Estimates for ideal, clean interfaces

ML-estimated r2SCAN+rVV10 predicts that Pm3̄m cesium lead fluoride (100) covered by P6₃/mmc Pt₂Si₃(0001) (remark: this method failed a lab check: work of separation) has a work of separation W_sep of 0.7 J/m².

ML-estimated r2SCAN+rVV10 gives P-3m1 PdTe2(0001) on P-3m1 SnS2(0001) (remark: this method failed a lab check: work of separation) a work of separation W_sep of 0.3 J/m².

ML-estimated r2SCAN+rVV10 gives I4/mmm xenon difluoride (101) covered by Pm3̄m VTc(110) (remark: this method failed a lab check: work of separation) a work of separation W_sep of 3.4 J/m².

ML-estimated r2SCAN+rVV10 gives Pm-3m CsPbCl3(110) on Fm-3m BaO(100) a work of separation W_sep of 0.4 J/m².